Estimates from a network trained on simulations for known or invented materials (not first-principles results)

| crystal | theory | remark | work of separation [J/m²] |
|---|---|---|---|
| Tl(0001) on CaF2(111) (fluorite structure) | ML-r²SCAN+rVV10 | this method failed a lab check | 0.28 |
| In (101)/YTaO4 (−111) | ML-r²SCAN+rVV10 | this method failed a lab check | 0.45 |
| Pd (111)/B-terminated MgB2 (10−14) | ML-r²SCAN+rVV10 | this method failed a lab check | 3.43 |
| Na(110) on CaO(001) (rock salt structure) | ML-r²SCAN+rVV10 | this method failed a lab check | 0.33 |
| Cu (111)/quartz-type SiO2 (0001) | ML-r²SCAN+rVV10 | this method failed a lab check | 0.32 |
| Rh (001)/Pd2Si (0001) | ML-r²SCAN+rVV10 | this method failed a lab check | 3.95 |
| Cu3Au (111)/TiC (001) | ML-r²SCAN+rVV10 | this method failed a lab check | 2.29 |
| CuZn (110)/V2O5 (001) | ML-r²SCAN+rVV10 | this method failed a lab check | 0.98 |
| RuAl (110)/VN (001) | ML-r²SCAN+rVV10 | this method failed a lab check | 2.50 |
| NiAl (110)/α-cristobalite-type SiO2 (101) | ML-r²SCAN+rVV10 | this method failed a lab check | 0.23 |
| CuAu(101) on Si-ended Mo5Si3(110) (W5Si3 structure) | ML-r²SCAN+rVV10 | this method failed a lab check | 2.60 |
| Os(0001) on V-ended V3Si(111) (A15 structure) | ML-r²SCAN+rVV10 | this method failed a lab check | 5.06 |
| Mo (110)/Ca-terminated CaSnO3 (010) | ML-r²SCAN+rVV10 | this method failed a lab check | 1.35 |
| Mo (110)/NbC (110) | ML-r²SCAN+rVV10 | this method failed a lab check | 5.06 |
| Ti (0001)/W-terminated WC (0001) | ML-r²SCAN+rVV10 | this method failed a lab check | 5.27 |
| TiN(001) on ZnWO4(010) (wolframite structure) | ML-r²SCAN+rVV10 | this method failed a lab check | 1.10 |
| Ga (010)/Nb-terminated Nb2AlC (0001) | ML-r²SCAN+rVV10 | this method failed a lab check | 3.70 |
| Fe (110)/Al-terminated V2AlC (0001) | ML-r²SCAN+rVV10 | this method failed a lab check | 4.13 |
| Na(110) on TiSi2(010) (C49 structure) | ML-r²SCAN+rVV10 | this method failed a lab check | 1.13 |
| Mo (110)/TaN-terminated Ta2N (−12−11) | ML-r²SCAN+rVV10 | this method failed a lab check | 4.68 |
| Ru (0001)/Al-terminated Ta2AlC (0001) | ML-r²SCAN+rVV10 | this method failed a lab check | 4.93 |
| Re (0001)/Al-terminated Ti2AlC (0001) | ML-r²SCAN+rVV10 | this method failed a lab check | 4.24 |
| Ta (110)/C-terminated W2C (110) | ML-r²SCAN+rVV10 | this method failed a lab check | 4.68 |
| RuAl(110) on InTaO4(010) (wolframite structure) | ML-r²SCAN+rVV10 | this method failed a lab check | 1.70 |
| Re (0001)/TiSi-terminated Ti5Si3 (10−11) | ML-r²SCAN+rVV10 | this method failed a lab check | 4.29 |
| V (110)/LiCl (001) | ML-r²SCAN+rVV10 | this method failed a lab check | 0.47 |
| Fe (110)/LiF (001) | ML-r²SCAN+rVV10 | this method failed a lab check | 0.40 |
| Ru(0001) on SiC(10−10) (4H structure) | ML-r²SCAN+rVV10 | this method failed a lab check | 3.65 |
| CuAu (101)/YVO4 (100) | ML-r²SCAN+rVV10 | this method failed a lab check | 0.64 |
| RuAl (110)/VB (101) | ML-r²SCAN+rVV10 | this method failed a lab check | 4.45 |
| Pt(001) on LaPO4(001) (monazite structure) | ML-r²SCAN+rVV10 | this method failed a lab check | 0.90 |
| Au (111)/MgF2 (100) | ML-r²SCAN+rVV10 | this method failed a lab check | 0.29 |